Output of a DFT surrogate for known or invented materials (not calculations):

monolayer BiOCl on Ni(111) / ML-r2SCAN+rVV10 with HSE06 band edges (remark: this method failed a lab check) / electron barrier -0.33 eV
(100) orthorhombic N5PSi2Zn surface (Cmc2_1, No. 36), from the bulk band edges / ML-r2SCAN / ionization energy 5.85 eV
Ca3Cr on amorphous Al2O3 / ML-r2SCAN (remark: a learned potential made the glass) / unrelaxed work of separation 2.90 J/m²
monoclinic C2H10N2OZr3V (P2_1/c, No. 14) / ML-r2SCAN+rVV10 / energy of formation -0.79 eV/atom
trigonal Ga2H2Mg7Mo4N18W4 (P-3m1, No. 164) / ML-r2SCAN+rVV10 / energy of formation -0.98 eV/atom
tetragonal AuCuOsPd2S5 (P-4m2, No. 115) / ML-r2SCAN+rVV10 / predicted band gap 0.00 eV
tetragonal Mo3Nb3TaTi (P4/mmm, No. 123) / ML-r2SCAN / shear modulus 43.3 GPa
monoclinic C8H12N12 (P2_1/c, No. 14) / ML-r2SCAN / electronic permittivity 2.81